| Crystal | Symmetry | Method | m_e* [m_e] |
|---|---|---|---|
| rhombohedral In3Tl3Sc2HfTeS10 | R-3m | ML-r2SCAN meta-GGA | 0.51 |
| triclinic SrAsF7 | P-1 | ML-r2SCAN meta-GGA | 0.97 |
| tetragonal SnAt2 | I-42d | ML-r2SCAN+rVV10 | 0.35 |
| tetragonal GaLa5Se8 | I-4 | ML-r2SCAN+rVV10 | 0.78 |
| C12Ca24FeN18O10 | P-1 | ML-r2SCAN+rVV10 | 4.0 |
| C6H6Cl2TlNO3S | P21/c | ML-r2SCAN+rVV10 | 4.0 |
| N9H6S2 | P-1 | ML-r2SCAN+rVV10 | 6.9 |
| monoclinic potassium dibromotetranitroplatinate(IV) | P21/c | ML-r2SCAN meta-GGA | 3.8 |